Estimates for ideal, clean interfaces

We ran ML-predicted r2SCAN+rVV10 on Rb2Te(110) grown on CsGeI3(11-20) and found that its work of separation W_sep is 0.52 J/m^2.

When Fm-3m PrH2(110) on P-3m1 CaCd2As2(0001) is calculated with ML-predicted r2SCAN+rVV10 (remark: this method failed a lab check: work of separation), the work of separation W_sep is 1.15 J/m^2.

When Ta5B6(010) grown on FeRh(110) is calculated with ML-predicted r2SCAN+rVV10, the work of separation W_sep is 5.12 J/m^2.

We ran ML-predicted r2SCAN+rVV10 on TiTc(111) grown on Nd(0001) and found that its work of separation W_sep is 3.52 J/m^2.

When ThN(100) grown on Nb2B3(010) is calculated with ML-predicted r2SCAN+rVV10, the work of separation W_sep is 2.31 J/m^2.

When SmRh(110) grown on Pt3Te4(0001) is calculated with ML-predicted r2SCAN+rVV10, the work of separation W_sep is 1.76 J/m^2.

When Zr5Ge3(10-10) grown on CaAg(001) is calculated with ML-predicted r2SCAN+rVV10, the work of separation W_sep is 1.87 J/m^2.

When Ag(110) grown on TiAl(001) is calculated with ML-predicted r2SCAN+rVV10, the work of separation W_sep is 3.19 J/m^2.

We ran ML-predicted r2SCAN+rVV10 on YScO3(100) grown on rhombohedral LaAlO3(11-20) and found that its work of separation W_sep is 3.48 J/m^2.

We ran ML-predicted r2SCAN+rVV10 on the Pb(001)/MoO2(010) (tugarinovite type) interface (remark: this method has passed no lab check, and failed one on pairs that react) and found that its work of separation W_sep is 0.63 J/m^2.

We ran ML-predicted r2SCAN+rVV10 on P-4m2 Ga2AsP(100) [zincblende (110)] on P4/nmm CaHCl(001) and found that its work of separation W_sep is 0.28 J/m^2.

When ZrAl3(101) grown on Au(111) is calculated with ML-predicted r2SCAN+rVV10, the work of separation W_sep is 3.11 J/m^2.

When YCu5(10-10) grown on V2MoO8(010) is calculated with ML-predicted r2SCAN+rVV10 (remark: this method failed a lab check: work of separation), the work of separation W_sep is 3.75 J/m^2.

When F-43m GaP(110) on P63/mmc LiO(11-20) is calculated with ML-predicted r2SCAN+rVV10, the work of separation W_sep is 0.76 J/m^2.

We ran ML-predicted r2SCAN+rVV10 on Fm-3m Au(100) on P6/mmm YSi2(11-20) and found that its work of separation W_sep is 2.21 J/m^2.

When MgCu2(100) grown on LiI(100) is calculated with ML-predicted r2SCAN+rVV10 (remark: this method failed a lab check: work of separation), the work of separation W_sep is 0.5 J/m^2.

When LaSn3(110) grown on NaBr(110) is calculated with ML-predicted r2SCAN+rVV10 (remark: this method failed a lab check: work of separation), the work of separation W_sep is 0.42 J/m^2.

We ran ML-predicted r2SCAN+rVV10 on the Zr(0001)/YB2(10−11) (aluminium diboride type) interface (remark: this method has passed no lab check, and failed one on pairs that react) and found that its work of separation W_sep is 3.16 J/m^2.

We ran ML-predicted r2SCAN+rVV10 on Nb3Si(110) grown on AlAsO4(01-12) (remark: this method failed a lab check: work of separation) and found that its work of separation W_sep is 3.39 J/m^2.

When BeSiN2(010) grown on AlP(110) is calculated with ML-predicted r2SCAN+rVV10, the work of separation W_sep is 1.46 J/m^2.

When Ta(110) grown on t-HfO2(101) is calculated with ML-predicted r2SCAN+rVV10 (remark: this method failed a lab check: work of separation), the work of separation W_sep is 2.19 J/m^2.

When Sr2Nb5O9(001) grown on ScAl3(100) is calculated with ML-predicted r2SCAN+rVV10, the work of separation W_sep is 1.86 J/m^2.

We ran ML-predicted r2SCAN+rVV10 on Pm-3n Nb3Au(100) on P63/mmc Ru(0001) and found that its work of separation W_sep is 4.8 J/m^2.

When Ir3Si(101) grown on MgF2(101) is calculated with ML-predicted r2SCAN+rVV10 (remark: this method failed a lab check: work of separation), the work of separation W_sep is 0.71 J/m^2.

We ran ML-predicted r2SCAN+rVV10 on Te(10-10) grown on HfSiO4(110) and found that its work of separation W_sep is 0.29 J/m^2.

We ran ML-predicted r2SCAN+rVV10 on Zr3Al3C5(0001) grown on LaMg2(111) and found that its work of separation W_sep is 2.14 J/m^2.

When Sn(101) grown on MoP2(111) is calculated with ML-predicted r2SCAN+rVV10, the work of separation W_sep is 1.54 J/m^2.

We ran ML-predicted r2SCAN+rVV10 on I-42d AgInS2(101) on Pm-3m RbCaF3(110) and found that its work of separation W_sep is 0.87 J/m^2.

When Bi(0001) on TiAl-ended Ti3AlC(001) (antiperovskite structure) is calculated with ML-predicted r2SCAN+rVV10 (remark: this method has passed no lab check, and failed one on pairs that react), the work of separation W_sep is 1.19 J/m^2.

When Fm-3m DyH2(111) on P6/mmm YCo5(10-10) is calculated with ML-predicted r2SCAN+rVV10, the work of separation W_sep is 2.61 J/m^2.

When Ta4N5(100) grown on Ni3Si(100) is calculated with ML-predicted r2SCAN+rVV10, the work of separation W_sep is 3.41 J/m^2.

We ran ML-predicted r2SCAN+rVV10 on Ba2CaWO6(101) grown on K3As(10-10) and found that its work of separation W_sep is 1 J/m^2.